Estimates, from a fitted model

At ambient conditions the ML-estimated C33 of Na3Pr2ScSe2Te4 is 75 gigapascals.